At the ML-DFT-HSE06 level, KV4CuNi3F30 (Fdd2) shows an ion-clamped dielectric constant of 2.5.
At the ML-DFT-r2SCAN level, orthorhombic Bi7HgNa7Se15 (Amm2) shows an ion-clamped dielectric constant of 10.
At the ML-DFT-r2SCAN level, triclinic Sn3In9Ca2SrP15 (P-1) shows an optical dielectric constant calculated with r2SCAN of 10.
At the ML-PBEsol+U level, tetragonal CrTaO4 (I4_1md) shows an ion-clamped dielectric constant of 6.2.
According to ML-r2SCAN and r2SCAN+rVV10, orthorhombic W2NbTaNa10S16 (Pmm2) has an ion-clamped dielectric constant of 4.0.
According to ML-r2SCAN+U and HSE06, tetragonal NiSr2TeO6 (I4/m) has an ion-clamped dielectric constant of 3.8.
At the ML-DFT-HSE06 level, monoclinic Tb4As2Se3 (C2/m) shows an ion-clamped dielectric constant of 8.
At the ML-DFT-HSE06 level, Ag3B3SiSe8 (P2221) shows an ion-clamped dielectric constant of 6.7.